A fitted model's guesses for possibly hypothetical materials (not calculations):

| compound | space group | method | remark | predicted band gap [eV] |
|---|---|---|---|---|
| Ca2VO3 | Immm, #71 | ML-HSE | - | 3.28 |
| ZnCd8Hg7Te16 | P-4m2, #115 | ML-GW (G0W0@r2SCAN) | - | 0.83 |
| La2CaZnTi2O9 | P21/c, #14 | ML-HSE | - | 4.32 |
| Ni2Ge | P4/nmm | ML-HSE | - | 0.00 |
| GeSn | Cm, #8 | ML-HSE | - | 0.10 |
| Ac2InAlO6 | R-3 | ML-HSE | - | 5.36 |
| NiPd2Mg | P4/mmm, #123 | ML-HSE | - | 0.00 |
| Li2Ca3PtO6 | Pmn21, #31 | ML-HSE | - | 3.72 |
| BaCaBeBr2F4 | P4mm, #99 | ML-HSE | - | 6.18 |
| Sr2MgIn2Sb4 | I4/mcm, #140 | ML-HSE | - | 0.00 |
| Cs2LaAcO4 | P2/m, #10 | ML-HSE | - | 3.66 |
| NaSn3P3 | Imm2 | ML-GW (G0W0@r2SCAN) | - | 1.53 |
| AgGeSbTe3 | P21/m, #11 | ML-HSE | - | 0.64 |
| Ho2HfMg2TiN6 | C2/m, #12 | ML-HSE | 4f levels left out | 1.37 |
| Sc4Fe2O9 | P21/c, #14 | ML-DD-r2SCANH | - | 4.27 |
| BaZrSeS2 | R3, #146 | ML-GW (G0W0@r2SCAN) | - | 1.83 |
| Co4Cu7Br6F10 | P63/mmc, #194 | ML-HSE | - | 0.61 |
| K2Cu2GeTe4 | Fmm2, #42 | ML-evGW0 | - | 0.95 |
| C36H42W | P213, #198 | ML-HSE | - | 2.99 |
| KMo2O4F5 | C2, #5 | ML-HSE06+D3 | - | 4.73 |
| MgAl2SbAsSe4 | R3m, #160 | ML-HSE | - | 1.62 |
| Ni3HgS2 | P3m1, #156 | ML-HSE | - | 0.00 |
| YMg2CuIr3 | P-3m1 | ML-HSE | - | 0.00 |
| Nb4C2AsS | P-6m2 | ML-HSE | - | 0.00 |
| K2TlW2Mo2O12 | P-4m2, #115 | ML-HSE | - | 0.00 |
| KVCl6 | P4/mmm | ML-DD-RSH-CAM | - | 2.59 |
| CaAgZnGa | F-43m, #216 | ML-HSE | - | 0.00 |
| Na2SrBi2 | C2/m, #12 | ML-HSEsol | - | 0.00 |
| La2ZnPdO6 | P21/c, #14 | ML-DD-r2SCANH with spin-orbit coupling | - | 3.03 |
| Li2Ga2Se3S | C2, #5 | ML-HSE | - | 3.37 |
| Li6In6Se9S2O | P-1 | ML-HSE | - | 2.26 |
| Ag2HfTe3 | C2/m | ML-DD-RSH-CAM with spin-orbit coupling | - | 1.00 |